Machine-learning estimates, not calculations

With surrogate r2SCAN+rVV10, we obtain for a Ta2AlC(0001)/BaPbO3(001) stack (remark: this method failed a lab check: work of separation) a separation work of 5.27 J m-2.
Calculations on a NiB(010)/Cu(110) stack with surrogate r2SCAN+rVV10 yield a separation work of 2.99 J m-2.
Calculations on Pnma SrRuO3(010) on Fd-3m YIr2(100) with surrogate r2SCAN+rVV10 yield a separation work of 3.43 J m-2.
With surrogate r2SCAN+rVV10, we obtain for an InP(100)/BiOCl(001) stack a separation work of 0.23 J m-2.